# Machine-learning estimates for known or invented materials (not first-principles results)

Calculations on cubic SbHf7Bi8 in F-43m, no. 216 with ML-r²SCAN+rVV10 yield a modulus of rigidity (G) of 25 GPa.

With ML-DFT-r2SCAN, we obtain for the (011) surface of CsH2S3 in P1 an ionisation energy of 4.8 eV.

With ML-DFT-HSE06, we obtain for S substituting for O in triclinic silver pyrotungstate in P-1, no. 2 (remark: further charges may be stable) a trap level E_t − E_v (+1/0) of 0.4 eV.

With ML-DFT-r2SCAN, we obtain for Ge30Sb20Se29Te21 glass (remark: a learned potential made the glass) a low-frequency dielectric constant of 29.

Calculations on Pnma Nb2C(201) on R-3 CrCl3(0001) with ML-r²SCAN+rVV10 (remark: this method failed a lab check) yield a work of separation of 1.4 J m⁻².

With ML-DFT-r2SCAN, we obtain for tetragonal CaPd2Zn2 in I4/mmm, no. 139 a predicted band-gap energy of 0.0 eV.

With ML-r²SCAN+U, we obtain for trigonal NaCaPuF6 in P3, no. 143 a hole eff. mass of 48 mₑ.

With ML-r²SCAN+rVV10, we obtain for amorphous Si55Ca45 oxide (remark: a learned potential made the glass) a mass density ρ_m of 2.8 g cm⁻³.